Surrogate-model predictions for known or invented materials (not calculations):

ML-HSE06 gives P on N's site in CuSCN (space group P63mc) (remark: further charges may be stable) a (0/-) thermodynamic transition level above the valence band edge of 2.1 eV.
ML-HSE06 gives O vacancy in Sr2B5O9(OH) (space group P21/c) (remark: further charges may be stable) a (0/-) thermodynamic transition level above the valence band edge of 6.2 eV.
ML-HSE06 gives the Sc_{Sr} defect in Sr5Sc6O14 (space group P21/c, #14) (remark: further charges may be stable) a (0/-) thermodynamic transition level above the valence band edge of 4.9 eV.
ML-r²SCAN with HSE06 band edges predicts that Cr on Al's site in AgAlO2 (space group R-3m) (remark: further charges may be stable) has a (0/-) thermodynamic transition level above the valence band edge of 3.2 eV.
ML-r²SCAN with HSE06 band edges gives the Au_{i} defect in ordered K0.25Na0.75Ba4AuO6 (space group P-1, #2) (remark: further charges may be stable) a (0/-) thermodynamic transition level above the valence band edge of 2.3 eV.
ML-HSE06 gives the H_{i} defect in RbGaCr2O8 (space group C2/m, #12) (remark: further charges may be stable) a (0/-) thermodynamic transition level above the valence band edge of 3.6 eV.
ML-HSE06 gives the Li_{Cd} defect in ordered CdGeAs0.5P1.5 (space group C2, #5) (remark: further charges may be stable) a (0/-) thermodynamic transition level above the valence band edge of 0.0 eV.
ML-r²SCAN with HSE06 band edges predicts that the Ti_{Nb} defect in ZnZrNb2O8 (space group P2, #3) (remark: further charges may be stable) has a (0/-) thermodynamic transition level above the valence band edge of 1.0 eV.
ML-HSE06 predicts that the H_{i} defect in NaAu(IO3)4 (space group P1, #1) (remark: further charges may be stable) has a (0/-) thermodynamic transition level above the valence band edge of 3.0 eV.
ML-r²SCAN+rVV10 with HSE06 band edges predicts that the F_{Se} defect in Sb2Se3 (space group P21/c, #14) (remark: further charges may be stable) has a (0/-) thermodynamic transition level above the valence band edge of 1.2 eV.
ML-r²SCAN with HSE06 band edges predicts that the Li_{Mg} defect in MgS (space group R3m, #160) (remark: further charges may be stable) has a (0/-) thermodynamic transition level above the valence band edge of 1.4 eV.
ML-HSE06 predicts that the V_{Mo} defect in MoSeS (space group Pnma, #62) (remark: further charges may be stable) has a (0/-) thermodynamic transition level above the valence band edge of 0.5 eV.
ML-r²SCAN+rVV10 with HSE06 band edges gives Se vacancy in SiMoSe2S2 (space group P-6m2) (remark: further charges may be stable) a (0/-) thermodynamic transition level above the valence band edge of 1.1 eV.
ML-HSE06 predicts that the Sb_{Tl} defect in Tl3SbSe3 (space group Pnma, #62) (remark: further charges may be stable) has a (0/-) thermodynamic transition level above the valence band edge of 1.1 eV.
ML-r²SCAN with HSE06 band edges predicts that the Ni_{Cd} defect in KLiCdO2 (space group C2/m, #12) (remark: further charges may be stable) has a (0/-) thermodynamic transition level above the valence band edge of 3.0 eV.
ML-HSE06 gives the Cl_{Te} defect in Ba5SnTe6 (space group C2/m, #12) (remark: further charges may be stable) a (0/-) thermodynamic transition level above the valence band edge of 2.3 eV.